Estimated by a model fitted to DFT

[ML-predicted HSE] 3C-SiC (F-43m), O on C's site next to interstitial Li: complex binding energy for O(C)^+ + Li(i)^+ → (O(C)-Li(i))^2+ (positive if bound) = -0.16 eV
[ML-HSE] polar orthorhombic HfO2 (#29), fluorine–tin defect pair (F(O)–Sn(Hf)): complex binding energy for F(O)^+ + Sn(Hf)^2- → (F(O)-Sn(Hf))^- (positive if bound) = 0.83 eV